# Learned estimates of DFT results for real and hypothetical materials

With ML-DFT (r2SCAN), we obtain for Ba2InNbO6 (P21/c) (remark: without LO-TO splitting) a highest phonon wavenumber at q = 0 (without LO–TO splitting) of 804 cm-1.
With ML-r²SCAN+U, we obtain for BaYb2NiO5 (Immm) (remark: without LO-TO splitting) a highest phonon wavenumber at q = 0 (without LO–TO splitting) of 685 cm-1.